Output of a DFT surrogate (not first-principles results).

Calculations on Ba₆Sr₂CaCo₃Pt₄ (Cmcm) with ML-DFT-r2SCAN yield an electrical resistivity at 300 K of 81 μΩ-cm.

With ML-DFT-PBEsol, we obtain for CaRh₄Zn₈ (I4/mmm) an electrical resistivity at 300 K of 13.6 μΩ-cm.

With ML-DFT-PBEsol, we obtain for Ni6AlSi (Pmm2) an electrical resistivity at 300 K of 15.3 μΩ-cm.

Calculations on Ba6Mg23 (Fm-3m) with ML-DFT-r2SCAN yield an electrical resistivity at 300 K of 95 μΩ-cm.

Calculations on AcCoSi₃ (I4mm) with ML-DFT-r2SCAN yield an electrical resistivity at 300 K of 28.4 μΩ-cm.

Calculations on Al₁₆Ge₇BiP₁₆ (F4̄3m) with ML-DFT-r2SCAN yield an electrical resistivity at 300 K of 62 μΩ-cm.

With ML-DFT-r2SCAN, we obtain for La₅SnN₄ (I4/m) an electrical resistivity at 300 K of 108 μΩ-cm.

Calculations on MgGa₂Ge₆Pt₁₅ (P312) with ML-DFT-r2SCAN yield an electrical resistivity at 300 K of 38.6 μΩ-cm.

Calculations on Hf2RhSi3 (P6/mmm) with ML-DFT-r2SCAN yield an electrical resistivity at 300 K of 45.8 μΩ-cm.

Calculations on ZnSnSbTe (I-42d) with ML-DFT-PBEsol yield an electrical resistivity at 300 K of 45.5 μΩ-cm.

With ML-DFT-r2SCAN, we obtain for Hf₆Sc₂InCo₄ (P3̄m1) an electrical resistivity at 300 K of 72 μΩ-cm.

Calculations on Sc₂Pt (Pnma) with ML-PBEsol+SOC yield an electrical resistivity at 300 K of 133 μΩ-cm.

Calculations on CoPd₅Ge₃ (Amm2) with ML-DFT-r2SCAN yield an electrical resistivity at 300 K of 42.8 μΩ-cm.

With ML-DFT-PBEsol, we obtain for Ni₃Fe (Pmmm) an electrical resistivity at 300 K of 2.37 μΩ-cm.

With ML-DFT-r2SCAN, we obtain for CaMg3Sn6BPt6 (P4/mmm) an electrical resistivity at 300 K of 31.7 μΩ-cm.

With ML-DFT-PBEsol, we obtain for YTiN2 (P4/nmm) an electrical resistivity at 300 K of 31.3 μΩ-cm.

Calculations on Ti₅Ge₄O (R3̄m) with ML-DFT-r2SCAN yield an electrical resistivity at 300 K of 79 μΩ-cm.

Calculations on Y₆Mg₈Ti₃N₁₆ (I4/mcm) with ML-DFT-r2SCAN yield an electrical resistivity at 300 K of 73 μΩ-cm.

Calculations on EuHfN₂ (R3̄m) with ML-DFT-r2SCAN yield an electrical resistivity at 300 K of 25.8 μΩ-cm.

Calculations on Tc₃Tl₂S₂ (R3̄m) with ML-PBEsol+SOC yield an electrical resistivity at 300 K of 131 μΩ-cm.

Calculations on Ho₃Bi₂S (Immm) with ML-DFT-r2SCAN yield an electrical resistivity at 300 K of 34.4 μΩ-cm.

Calculations on MgPd (Cmmm) with ML-DFT-r2SCAN yield an electrical resistivity at 300 K of 4.11 μΩ-cm.

With ML-DFT-r2SCAN, we obtain for Sm₄Hf₄Cu₂GeAs₁₁ (P6₃/mmc) an electrical resistivity at 300 K of 44.6 μΩ-cm.

With ML-DFT-PBEsol, we obtain for HfFe₄Zn (F4̄3m) an electrical resistivity at 300 K of 42.1 μΩ-cm.

Calculations on Rh5CuIn6 (P2/m) with ML-DFT-r2SCAN yield an electrical resistivity at 300 K of 11.8 μΩ-cm.

With ML-DFT-r2SCAN, we obtain for MgHg₂Ge₂ (I4/mmm) an electrical resistivity at 300 K of 32.4 μΩ-cm.

Calculations on Eu₂Ti₃ZnB₁₂ (I4̄m2) with ML-DFT-r2SCAN yield an electrical resistivity at 300 K of 24.6 μΩ-cm.

With ML-DFT-r2SCAN, we obtain for TaInAs (Amm2) an electrical resistivity at 300 K of 58 μΩ-cm.

With ML-DFT-r2SCAN, we obtain for InZn₁₂ (Im3̄) an electrical resistivity at 300 K of 11.5 μΩ-cm.

Calculations on OsSr2 (Fddd) with ML-DFT-PBEsol yield an electrical resistivity at 300 K of 52 μΩ-cm.

Calculations on YPt₄Si₂ (Pnma) with ML-DFT-PBEsol yield an electrical resistivity at 300 K of 62 μΩ-cm.

With ML-DFT-r2SCAN, we obtain for Ba₁₀Si₁₀O (Immm) an electrical resistivity at 300 K of 307 μΩ-cm.